Surrogate-model predictions

{"formula": "tetragonal BaTiO₃ (100)/hexagonal CuScO₂ (112̄0) interface", "xc": "ML-r2SCAN+rVV10", "W_sep [J/m2]": 1.7}
{"formula": "Sc-terminated ScB₂ (112̄1)/TiN (001) interface", "xc": "ML-r2SCAN+rVV10", "remark": "this method has passed no lab check, and failed one on pairs that react", "W_sep [J/m2]": 1.35}
{"formula": "hexagonal Pd₂Ge (112̄1)/hexagonal Cd (0001) interface", "xc": "ML-r2SCAN+rVV10", "W_sep [J/m2]": 1.79}
{"formula": "P4/mmm MnPt(110) on I4/mmm Pr2O2Te(101)", "xc": "ML-r2SCAN+rVV10", "remark": "this method failed a lab check: work of separation", "W_sep [J/m2]": 1.2}
{"formula": "tetragonal AuI (001)/cubic Tl₂PtCl₆ (100) interface", "xc": "ML-r2SCAN+rVV10", "W_sep [J/m2]": 0.17}
{"formula": "I4/mmm Pt2Si(101) on Fm-3m LiF(100)", "xc": "ML-r2SCAN+rVV10", "remark": "this method failed a lab check: work of separation", "W_sep [J/m2]": 0.34}
{"formula": "cubic Pd₁₆S₇ (110)/tetragonal HgI₂ (001) interface", "xc": "ML-r2SCAN+rVV10", "remark": "this method failed a lab check: work of separation", "W_sep [J/m2]": 1.15}
{"formula": "hexagonal LaGa₂ (101̄2)/cubic AlSb (100) interface", "xc": "ML-r2SCAN+rVV10", "remark": "this method failed a lab check: work of separation", "W_sep [J/m2]": 1.7}
{"formula": "cubic ThTe (100)/cubic ScPt (111) interface", "xc": "ML-r2SCAN+rVV10", "W_sep [J/m2]": 3.67}
{"formula": "4H SiC(11-20) on Pm-3m Sr3BiN(100)", "xc": "ML-r2SCAN+rVV10", "W_sep [J/m2]": 1.86}
{"formula": "P-4m2 Ga2AsP(001) [zincblende (100)] on I-4 ZnAl2Se4(100)", "xc": "ML-r2SCAN+rVV10", "W_sep [J/m2]": 0.78}
{"formula": "tetragonal W₅Si₃ (110)/cubic MgCu₂ (110) interface", "xc": "ML-r2SCAN+rVV10", "W_sep [J/m2]": 3.72}
{"formula": "cubic ScNi₂ (100)/cubic V₃Si (100) interface", "xc": "ML-r2SCAN+rVV10", "W_sep [J/m2]": 4.81}
{"formula": "monoclinic MgWO₄ (010)/orthorhombic Al₄CO₄ (110) interface", "xc": "ML-r2SCAN+rVV10", "W_sep [J/m2]": 1.54}
{"formula": "Ba(110) on RuB2(210) (ruthenium diboride structure)", "xc": "ML-r2SCAN+rVV10", "remark": "this method has passed no lab check, and failed one on pairs that react", "W_sep [J/m2]": 2.15}
{"formula": "cubic TaN (100)/cubic TiIr₃ (100) interface", "xc": "ML-r2SCAN+rVV10", "W_sep [J/m2]": 4.64}